# A fitted model's guesses for real and hypothetical materials

According to an ML model of the study of a defect (r²SCAN+rVV10, against HSE06's band edges), the H interstitial (H_i) in barium zinc tin selenide (BaZnSnSe4) (Pnnm, #58) (remark: further charges may be stable) has a formation energy of the defect with the Fermi level at mid-gap, under growth conditions that favour it of 1.37 eV.
At the ML-r²SCAN+rVV10 level, K4Ba8SbAs3O4 (Pmm2, #25) shows a valence-band hole effective mass of 0.59 m0.
According to ML-r²SCAN+U, InFeCr2O6 (P21) has a conduction-band effective mass of 11.9 m0.
At the ML-r2SCAN meta-GGA level, amorphous HfYZrOx (Hf:Y:Zr = 68:18:14) (remark: a learned potential made the glass) shows a total dielectric constant (electronic + ionic) of 20.0.